Surrogate-model predictions for possibly hypothetical materials.

When Ho3O3(AsO4) (space group C2/m, no. 12) (for T = 300 K) is calculated with ML-r2SCAN, the lattice thermal conductivity without isotope scattering is 3.21 W m-1 K-1.

When TaAgP (space group Pnma, no. 62) is calculated with ML-HSE06, the estimated energy band gap is 0.00 eV.

We ran ML-r²SCAN+U on PbNi(SO3)2 (space group Cm, no. 8) and found that its m_h is 3.01 m_e.

We ran ML-r2SCAN on ScZr2B6 (space group P6/mmm, no. 191) and found that its estimated energy band gap is 0.00 eV.

We ran ML-r²SCAN+rVV10 on a-W13.6Hf8.6Nb5.6O72.1 (remark: a learned potential made the glass) and found that its formation energy is -2.72 eV atom⁻¹.

When C8H23NaF2O5 (space group P-1) is calculated with ML-r²SCAN+rVV10, the effective mass of electrons is 1.23 m_e.

When a Nb substitutional on Zr in ordered Hf0.75Zr0.25O2 (space group P-1, no. 2) is calculated with ML-DD-RSH-CAM (remark: further charges may be stable), the E(-/0) - E_VBM is 4.94 eV.

We ran ML-G0W0 with spin-orbit coupling on TeP4W2Se3 (space group Imma) and found that its estimated energy band gap is 1.04 eV.

When the PdTe2/1L MoSi2N4 contact is calculated with ML-r²SCAN+rVV10, the work of separation without relaxation is 0.27 J/m².

When a Ge substitutional on As in CuGa2AsSe2 (space group I-4m2, no. 119) is calculated with ML-HSE06 (remark: further charges may be stable), the E(-/0) - E_VBM is 0.10 eV.

When the β-Ga1.75Al0.25O3/β-Ga1.5In0.5O3 interface, coherently strained to (010)-oriented β-Ga2O3 is calculated with an ML model of a dielectric-dependent hybrid+SOC (remark: this method failed a lab check), the conduction band lineup (second layer measured from the first layer) is -0.75 eV.

When amorphous Nb64Ge24Ti12 oxide is calculated with ML-r²SCAN with HSE06's shift (remark: a learned potential made the glass; this method failed a lab check), the estimated Tauc band gap is 4.28 eV.

We ran ML-r²SCAN with hybrid band edges on a Be0.7Ti0.3O1.3 gate dielectric on GaN (remark: a learned potential made the glass; this method failed a lab check) and found that its conduction-band offset ΔE_c (insulator relative to the semiconductor) is 1.26 eV.

When CrSi3 (space group P2_1/m, no. 11) is calculated with ML-r2SCAN, the rigidity modulus is 121 GPa.

When a BaAuSb(100) slab (space group I4_1md, no. 109) is calculated with ML-r²SCAN+rVV10, the surface energy is 0.72 J/m².

We ran ML-r²SCAN+rVV10 on ordered Hg0.25Cd0.25Zn0.5S (space group I-42m, no. 121) and found that its m_h is 0.81 m_e.

We ran ML-r²SCAN+rVV10 on P63/mmc MoTe2(0001) on P4mm BaTiO3(110), fit 2 (remark: this method failed a lab check) and found that its work of interfacial separation is 0.33 J/m².

When a Sc5Ru3(10-10) slab (space group P6_3/mcm, no. 193) is calculated with ML-r2SCAN, the surface energy is 1.37 J/m².

When the MoPt2Si3/Si(001) contact, with segregated C is calculated with ML-r²SCAN with HSE06 band edges (remark: this method failed a lab check), the φ_Bn is 0.73 eV.

We ran an ML model of a dielectric-dependent hybrid+SOC on β-Al0.5In0.25Ga1.25O3/β-Al1.25In0.5Ga0.25O3 on β-Al0.25Ga1.75O3(−201) (remark: this method failed a lab check) and found that its valence band lineup (first layer measured from the second layer) is 0.04 eV.

When TiSiC2 (space group I-42d, no. 122) is calculated with ML-HSE06, the estimated energy band gap is 1.67 eV.

When the InP/Ge interface, coherently strained to (001)-oriented In0.4375Al0.5625As is calculated with ML-HSE06+SOC (remark: this method failed a lab check), the valence band lineup (first layer measured from the second layer) is -1.01 eV.

We ran ML-r²SCAN+rVV10 with HSE06 band edges on the rutile-type MgF2(100)/Cu(111) interface and found that its φ_Bn is 2.81 eV.

When a MgO(11-22) slab (space group P6_3mc, no. 186) is calculated with ML-r²SCAN+rVV10, the E_vac − E_VBM is 5.24 eV.